Estimated by a model fitted to DFT

Formula; Theory; Remark; Work of separation [J/m²]
P3112 V6C5(0001) on Fm-3m ThSe(100); ML-r²SCAN+rVV10; -; 2.9
Pm-3m SmRh(111) on Fm-3m Cs2TeBr6(111); ML-r²SCAN+rVV10; this method failed a lab check: work of separation; 1.5
hexagonal Zr5Al3C(0001) on rhombohedral antimony telluride (0001); ML-r²SCAN+rVV10; this method failed a lab check: work of separation; 2.1
cubic BaMoO3(100) on CsCl-type TbMg(100); ML-r²SCAN+rVV10; -; 3.1
cubic yttrium dodecaboride (100) on cubic TbHg(110); ML-r²SCAN+rVV10; -; 2.8
lead(111) on top of silicon carbide (10−10) (4H type); ML-r²SCAN+rVV10; this method failed its lab check; 1.9
Fm-3m Cu(111) on I4/mmm MoSi2(110); ML-r²SCAN+rVV10; -; 3.6
hexagonal Pt2Si3(10-10) on orthorhombic hafnium disilicide (010); ML-r²SCAN+rVV10; -; 3.1
fcc copper(100) on layered hexagonal MgMoN2(0001); ML-r²SCAN+rVV10; this method failed a lab check: work of separation; 2.2
L12 VRh3(110) on tetragonal CdZnTe2(112) [zincblende (110)]; ML-r²SCAN+rVV10; this method failed a lab check: work of separation; 2.2
face-centered cubic silver(111) on orthorhombic Ta5B6(010); ML-r²SCAN+rVV10; -; 2.9
Ni(001) on AlF3(11−20) (rhombohedral trifluoride structure); ML-r²SCAN+rVV10; this method failed a lab check: a work of adhesion's change between two substrates; 0.4
trigonal tantalum hemicarbide (01-11) on tetragonal Nb3Si2(111); ML-r²SCAN+rVV10; -; 4.3
B2 TbZn(111) on face-centered cubic platinum(111); ML-r²SCAN+rVV10; -; 4.6
tetragonal AlGaAs2(100) [zincblende (110)] on cubic silver oxide (110); ML-r²SCAN+rVV10; -; 2.1
body-centered cubic vanadium(111) on cubic LuRh2(110); ML-r²SCAN+rVV10; -; 5.2
cubic dititanium carbide (100) on tetragonal TiAlN2(001) [rock salt (100)]; ML-r²SCAN+rVV10; -; 4.9
tetragonal titanium diantimonide (112) on cubic mercuric fluoride (110); ML-r²SCAN+rVV10; this method failed a lab check: work of separation; 2.5
antimony(0001) on top of ruthenium diboride-structured osmium diboride (110); ML-r²SCAN+rVV10; this method has passed no lab check, and failed one on pairs that react; 1.2
face-centered cubic rhodium(111) on hexagonal LaGa2(0001); ML-r²SCAN+rVV10; -; 4
orthorhombic FeAl3Si2(001) on B1 lithium fluoride (100); ML-r²SCAN+rVV10; this method failed a lab check: work of separation; 0.6
cubic rubidium auride (100) on tetragonal cadmium tin phosphide (100); ML-r²SCAN+rVV10; -; 1.2
rhombohedral alumina(01-12) on cubic rubidium hexachloroplatinate (100); ML-r²SCAN+rVV10; -; 0.3
P63/mmc Ru(10-10) on Cmce CoGe2(201); ML-r²SCAN+rVV10; -; 3.9
rhodium(001) on top of rock salt-structured calcium oxide (001); ML-r²SCAN+rVV10; this method failed a lab check: a work of adhesion's change between two substrates; 1.2
I4/mcm CuAl2(110) on I4/mcm Ta5Si3(110); ML-r²SCAN+rVV10; -; 3.7
hexagonal neodymium(0001) on hexagonal aluminum nitride (11-20); ML-r²SCAN+rVV10; this method failed a lab check: work of separation; 1.9
cubic tantalum nitride (100) on orthorhombic Na2PtO2(011); ML-r²SCAN+rVV10; this method failed a lab check: work of separation; 0.9
tetragonal niobium arsenide (001) on cubic LaMg2(100); ML-r²SCAN+rVV10; -; 2.9
cubic magnesium phosphide (110) on cubic cesium bromide (110); ML-r²SCAN+rVV10; -; 0.5
monoclinic Ni3Sn4(001) on hexagonal strontium(10-10); ML-r²SCAN+rVV10; -; 1.7
R-3 MgTiO3(01-12) on Pca21 HfO2(210); ML-r²SCAN+rVV10; -; 2